Rb$_{4}$CdI$_{6}$(10$\bar{1}$7) in R$\bar{3}$c, from the bulk band edges | ML-r2SCAN+rVV10 | ionization potential: 5.61 eV
MgZrGe$_{2}$ in Fm$\bar{3}$m | ML-DFT (r2SCAN) | plasma frequency: 6.28 eV